# Learned estimates of DFT results for known or invented materials (not calculations)

A dilute Ba solute in Zr (P63/mmc) was studied in ML-r²SCAN, where its solution energy referenced to the solute's elemental chemical potential equals 2.42 eV.
Within ML-r²SCAN, the (10-11) surface plane of Zr2Nb3Ag intermetallic (P6_3/mmc) is found to have a surface energy per unit area of 1.99 J m-2.
Nb on Sn's site in Ca5Sn2P6 (Pbam) was studied in an ML model of the study of a defect (r2SCAN+rVV10, against HSE06's band edges) (remark: further charges may be stable), where its defect formation energy E_f (E_F at midgap, most favorable chemical potentials) equals 1.32 eV.
MgTiVO5 (C2/c) was studied in ML-r2SCAN+U (remark: without LO-TO splitting), where its highest Γ-point phonon frequency equals 840 cm⁻¹.
Within ML-HSE, Rb2LiSbF6 (Fm-3m) is found to have an electronic contribution to the dielectric constant of 2.43.
Within ML-r²SCAN, Lu5Si3 in contact with GaN (10-10) is found to have an interface energy per unit area of -0.14 J m-2.
A dilute Se solute in Cr (Im-3m) was studied in ML-r²SCAN, where its solution energy referenced to the solute's elemental chemical potential equals 1.61 eV.
The (103) surface plane of cesium cadmium arsenide (CsCd4As3) (P4/mmm) was studied in ML-r²SCAN, where its surface energy per unit area equals 0.35 J m-2.